ML estimates.

1. sodium tantalum mercury arsenide (Na7Ta3Hg7As8) (space group Immm), (105)-oriented surface: ML-PBEsol work function 3.54 eV
2. Ti-Re compound Ti2Re (space group P-3m1), (02-21)-oriented surface: ML-r2SCAN work function 3.77 eV
3. Zr6Ge2B (space group P-62m), (10-10) surface: ML-r2SCAN work function 3.78 eV
4. Co2Fe2In2NbTa(101) slab (space group P4/mmm): ML-r2SCAN work function 4.20 eV
5. Zr-Sc compound ZrSc2 (space group P6/mmm), (21-31)-oriented surface: ML-r2SCAN+rVV10 work function 3.36 eV
6. MoN (space group P63/mmc), (10-10) surface: ML-r2SCAN work function 4.61 eV
7. Ba-Mg-Pb compound BaMgPb (space group Pnma), (012)-oriented surface: ML-r2SCAN work function 2.72 eV
8. Pr-Au-Zn compound PrAu9Zn3 (space group C2/m), (001)-oriented surface: ML-r2SCAN work function 4.55 eV
9. PtSiSb2 (space group P4/mmm), (100) surface: ML-PBEsol work function 4.50 eV
10. lanthanum protactinium carbide (LaPaC2) (space group R-3m), (11-26)-oriented surface: ML-r2SCAN work function 2.24 eV
11. ScTa3C3 (space group I4132), (100) surface: ML-PBEsol work function 3.86 eV
12. uranium palladium carbide (U2PdC2) (space group I4/mmm), (101)-oriented surface: ML-r2SCAN work function 2.59 eV
13. palladium mercury lead sulfide (Pd3HgPbS2) (space group R-3m), (0001)-oriented surface: ML-r2SCAN work function 4.73 eV
14. niobium carbide (Nb4C5) (space group I4/m), (001)-oriented surface: ML-PBEsol work function 4.34 eV
15. PrRh2Ni2 (space group I4/mmm), (103) surface: ML-r2SCAN work function 3.89 eV
16. yttrium vanadium silicide (YVSi) (space group P4/nmm), (103)-oriented surface: ML-r2SCAN work function 3.60 eV
17. BaIn6Sn (space group P6/mmm), (10-11) surface: ML-RPBE work function 3.58 eV
18. magnesium silver phosphide (Mg2Ag5P2) (space group P4/mmm), (113)-oriented surface: ML-PBEsol work function 4.37 eV
19. NbNiZn (space group Cmcm), (010) surface: ML-r2SCAN work function 4.58 eV
20. Zr2RuZn (space group P4/mmm), (001) surface: ML-r2SCAN work function 4.02 eV
21. nickel manganese antimonide (Ni2MnSb) (space group Fm-3m), (221)-oriented surface: ML-r2SCAN work function 4.39 eV
22. SrFe2P2 (space group I4/mmm), (101) surface: ML-r2SCAN work function 4.33 eV
23. potassium gadolinium sulfide (KGd2S3) (space group P-3m1), (0001)-oriented surface: ML-PBEsol work function 1.65 eV
24. YAl2Si2 (space group P-3m1), (10-12) surface: ML-r2SCAN work function 4.25 eV
25. ZrFe4Ga8 (space group I4/mmm), (101) surface: ML-r2SCAN work function 4.39 eV
26. lead scandium tin oxide (Pb2Sc3Sn2O2) (space group I4/mmm), (116)-oriented surface: ML-r2SCAN work function 3.86 eV
27. Sn-Zn-Ga compound Sn2ZnGa2 (space group P-3m1), (0001)-oriented surface: ML-r2SCAN work function 4.33 eV
28. titanium terbium germanide (TiTb2Ge) (space group P42/mmc), (100)-oriented surface: ML-r2SCAN work function 3.15 eV
29. CaMgSi (calcium magnesium silicide) (space group Pnma), (100)-oriented surface: ML-PBEsol work function 2.04 eV
30. Ag2PbBi (space group P-6m2), (21-30) surface: ML-r2SCAN work function 4.11 eV
31. Cr-Hf compound CrHf (space group Cmmm), (111)-oriented surface: ML-r2SCAN work function 4.05 eV
32. molybdenum osmium nitride (Mo2Os2N) (space group P-6m2), (30-31)-oriented surface: ML-r2SCAN work function 4.60 eV